Machine-learning estimates, not calculations

[surrogate r2SCAN+rVV10] P63/mmc Mg(10-10) on Pm-3m TmTl(110): interfacial work of separation = 1.6 J/m^2